- Sb(0001)/fluorite-type CeO$_{2}$(110): ML-r2SCAN+rVV10 with HSE06 band edges Φ$_{Bn}$ 1.6 eV
- Hf(0001)/Sr-ended orthorhombic perovskite-type SrZrO$_{3}$(101): ML-r2SCAN+rVV10 with HSE06 band edges Φ$_{Bn}$ 0.7 eV
- Bi(0001)/rock salt-type ScN(001): ML-r2SCAN+rVV10 with HSE06 band edges Φ$_{Bn}$ 0.3 eV
- Co(0001)/scheelite-type CaWO$_{4}$(001): ML-r2SCAN+rVV10 with HSE06 band edges Φ$_{Bn}$ 1.4 eV